Machine-learning estimates, not calculations

Within surrogate r2SCAN+rVV10, Rh(001) on CdF$_2$(111) (remark: this method failed a lab check: a work of adhesion's change between two substrates) is found to have a separation work of 0.96 J m-2.
Within surrogate r2SCAN+rVV10, P-6m2 WC(10-10) on Pnnm NiSb2(101) is found to have an ideal work of separation (W$_{sep}$) of 2.23 J m-2.
Within surrogate r2SCAN+rVV10, a film of hexagonal Ti$_2$AlC(0001) on TiO$_2$(101) (P4$_2$/mnm) (remark: this method failed a lab check: work of separation) is found to have an ideal work of separation (W$_{sep}$) of 3.65 J m-2.
a film of tetragonal CaO$_2$(001) on orthorhombic Ba$_2$ZnSb$_2$(010) was studied in surrogate r2SCAN+rVV10, where its ideal work of separation (W$_{sep}$) equals 1.47 J m-2.
a film of bcc V(100) on cubic SiGe(110) was studied in surrogate r2SCAN+rVV10 (remark: this method failed a lab check: work of separation), where its ideal work of separation (W$_{sep}$) equals 3.76 J m-2.
Within surrogate r2SCAN+rVV10, a film of tetragonal TiAl$_3$(001) on orthorhombic RuP$_2$(101) (remark: this method failed a lab check: work of separation) is found to have an ideal work of separation (W$_{sep}$) of 3.75 J m-2.
a film of L12 VRh$_3$(110) on perovskite GdGaO$_3$(100) was studied in surrogate r2SCAN+rVV10 (remark: this method failed a lab check: work of separation), where its ideal work of separation (W$_{sep}$) equals 2.9 J m-2.
P42/nmc Nb4O5(100) on Pm-3m TbMg(111) was studied in surrogate r2SCAN+rVV10, where its ideal work of separation (W$_{sep}$) equals 3.12 J m-2.
a film of tetragonal Cu$_2$ZnSiTe$_4$(001) on tetragonal Cu$_2$CdGeSe$_4$(001) was studied in surrogate r2SCAN+rVV10, where its ideal work of separation (W$_{sep}$) equals 0.67 J m-2.
P63mc AlN(11-20) on P21/c Sr2B2O5(101) was studied in surrogate r2SCAN+rVV10, where its ideal work of separation (W$_{sep}$) equals 1.22 J m-2.
Within surrogate r2SCAN+rVV10, a film of cubic Rb$_2$S(111) on rhombohedral ZnPdF$_6$(01$\bar{1}$2) is found to have an ideal work of separation (W$_{sep}$) of 1.23 J m-2.
a film of cubic HfO$_2$(111) on rhombohedral Ba$_2$PCl(0001) was studied in surrogate r2SCAN+rVV10, where its ideal work of separation (W$_{sep}$) equals 0.38 J m-2.